Surrogate-model predictions

{"formula": "bixbyite Sc2O3", "case": "I_O substitution paired with silicon in place of one scandium atom", "xc": "estimated HSE06", "remark": "shallow levels aren't counted", "+2/0 ionization level above the VBM [eV]": 4.58}
{"formula": "rhombohedral LaAlO3", "sg": "R-3c", "case": "complex of substitutional In on the La site and Ga on the La sublattice at nearest-neighbour separation", "xc": "estimated HSE06", "remark": "shallow levels aren't counted", "thermodynamic charge transition level (0/-2) from the valence band [eV]": 4.56}
{"formula": "anatase TiO2", "sg": "I41/amd", "case": "C on O's site next to Mg on Ti's site", "xc": "ML-predicted HSE06", "remark": "shallow levels aren't counted", "ε(+4/+2) − E_V [eV]": 2.75}
{"formula": "bixbyite Y2O3", "case": "extra Na atom between lattice sites next to the Zn_Y substitutional defect", "xc": "ML-predicted HSE06", "remark": "shallow levels aren't counted", "transition level above valence band (+1/0) [eV]": 0.81}
{"formula": "germanium", "case": "S_Ge-Ni_i complex", "xc": "ML-HSE06", "remark": "shallow levels aren't counted", "+2/+1 level, VBM-referenced [eV]": 0.13}
{"formula": "Si-I", "case": "Mg substituting for Si beside an In_Si substitution", "xc": "ML-predicted HSE06", "remark": "shallow levels aren't counted", "+1/0 charge-state transition energy above the VBM [eV]": 0.08}
{"formula": "α-SnO", "case": "one Cl atom in place of a host O atom as a nearest neighbour of the Be_Sn substitutional defect", "xc": "ML-predicted HSE06", "remark": "shallow levels aren't counted", "transition level above valence band (0/-1) [eV]": 0.28}
{"formula": "β-Ga2O3", "case": "C replacing an O atom paired with interstitial Ni", "xc": "ML-estimated HSE06", "remark": "shallow levels aren't counted", "location of ε(+4/+2) above the valence band edge [eV]": 1.58}